compound, space group, method, result
Ca2N4SrW, "Pmn21, orthorhombic", ML-HSE06 hybrid DFT, electronic contribution to the dielectric constant 4.45
F30LuNdTc4Th2, "Pna21, orthorhombic", ML-HSE06 hybrid DFT, electronic contribution to the dielectric constant 2.42
BaCe2HgSe5, "I4/mcm, tetragonal", ML-HSE06 hybrid DFT, electronic contribution to the dielectric constant 7.34
AlAsO4, I-4, ML-r2SCAN meta-GGA, clamped-ion permittivity ε∞ computed with the r2SCAN functional 2.29
MoTeO6, R-3, ML-r2SCAN meta-GGA, electronic contribution to the dielectric constant 6.41
Br2CdMg2O6Te2, "P21/c, monoclinic", ML-r2SCAN meta-GGA, electronic contribution to the dielectric constant 3.69
Cu8Hg8S15Te5Zn4, "I-4m2, tetragonal", ML-r2SCAN and r2SCAN+rVV10, electronic contribution to the dielectric constant 11.2
PbGe(BO3)2, P63/mmc, "ML-HSE06, on the structure from r2SCAN+rVV10", ε∞ (HSE06) 3.58
LiTlMn2Cl6, C2/c, ML-r2SCAN+U+rVV10 and HSE06, electronic contribution to the dielectric constant 3.04
C31Si28Y4, "P-43m, cubic", ML-r2SCAN meta-GGA, electronic contribution to the dielectric constant 7.52
F6Li2Mn, "P-3m1, trigonal", ML-r2SCAN+U and HSE06, electronic contribution to the dielectric constant 2.49
Al7GaLi8Se16, "P4mm, tetragonal", ML-r2SCAN meta-GGA, electronic contribution to the dielectric constant 4.42